1. BaY6Cu4SbP7 [Cm]: ML-r2SCAN formation enthalpy -1.30 eV per atom
2. HgRh2Se4 [Fd-3m], Tb on Hg's site: ML-DD-RSH-CAM (remark: further charges may be stable; 4f levels left out) trap level E_t − E_v (+/0) 0.94 eV
3. Cu6MgO8 [Fm-3m], (331) surface: an ML model of the study of adsorption in HSE06 (starting from r2SCAN+rVV10's structures) HSE06-calculated oxygen adsorption energy ΔE_O 3.06 eV
4. a-SiO2/(La,Pm)O_x/a-HfO2 (La:Pm = 75:25 in the interlayer): ML-r2SCAN (remark: a learned potential made the glass; this method failed a lab check; the HfO2 is largely crystalline) ΔVt -0.626 V
5. melt-quenched amorphous GeO2–MgO–Al2O3–ZnO (60.2 mol% GeO2, 18.3 mol% MgO, 7.5 mol% Al2O3, 14 mol% ZnO): ML-r2SCAN+rVV10 (remark: a learned potential made the glass) tensile modulus 86 GPa
6. VTe2/single-layer GaTe contact: ML-r2SCAN+rVV10 with HSE06 band edges (remark: this method failed a lab check) n-type Schottky barrier 1.21 eV
7. cubic BaF2 (110)/cubic SrTiO3 (100): ML-r2SCAN+rVV10 (remark: this method failed a lab check) ideal work of separation 0.99 J/m2
8. stack of two SnSb2Te4 monolayers: ML-r2SCAN+rVV10 (remark: this method failed a lab check) W_sep 0.326 J/m2
9. Sr2RhTiO6 [C2/m], (100) surface: ML-r2SCAN ΔE_ads(CO) at the r²SCAN level -1.38 eV
10. Sr2Ge5N8 [Cc], temperature: 300: ML-r2SCAN mean κ_lat at 300 K with no phonon–isotope scattering (r2SCAN phonon BTE) 3.9 W/(m·K)
11. MgCu2 on O-terminated diamond(001): ML-r2SCAN with HSE06 band edges (remark: this method failed a lab check) n-type Schottky barrier 4.17 eV
12. BiCGaSc4 [Cmcm]: ML-r2SCAN mean linear CTE at 300 K 10.4 ×10⁻⁶ K⁻¹